At the ML-r2SCAN+rVV10 level, amorphous In53Sn33Ga14 oxide (remark: a learned potential made the glass) shows a ρ of 6.61 g/cm^3.
According to ML-r2SCAN+rVV10, amorphous Si87Pb13 oxide (remark: a learned potential made the glass) has a ρ of 3.01 g/cm^3.
According to ML-r2SCAN+rVV10, 93SiO<sub>2</sub>-7Al<sub>2</sub>O<sub>3</sub> glass (mol%) (remark: a learned potential made the glass) has a ρ of 2.26 g/cm^3.
According to ML-r2SCAN+rVV10, amorphous B62Hf19Zr14Si5 oxide (remark: a learned potential made the glass) has a ρ of 4.12 g/cm^3.
According to ML-r2SCAN+rVV10, amorphous Zr25Se75 (remark: a learned potential made the glass) has a ρ of 4.85 g/cm^3.
At the ML-r2SCAN+rVV10 level, amorphous Ta61P39 oxide (remark: a learned potential made the glass) shows a ρ of 5.49 g/cm^3.
At the ML-r2SCAN+rVV10 level, Si<sub>0.71</sub>Al<sub>0.29</sub>O<sub>1.259</sub>N<sub>0.397</sub> glass (remark: a learned potential made the glass) shows a ρ of 2.66 g/cm^3.
According to ML-r2SCAN+rVV10, 39.9Ta<sub>2</sub>O<sub>5</sub>-28TiO<sub>2</sub>-18.2HfO<sub>2</sub>-14GeO<sub>2</sub> glass (mol%) (remark: a learned potential made the glass) has a ρ of 6.85 g/cm^3.